ML-r2SCAN predicts that monoclinic AsKSiTe [P21/c, No. 14] has a Tr(κL)/3 of the isotopically pure material at 300 K (BTE, r2SCAN functional) of 0.65 W/(m K). ML-r2SCAN predicts that Cr6SiAg6O23 [Cm] (at 300 K) has an isotopically pure lattice thermal conductivity of 0.65 W/(m K).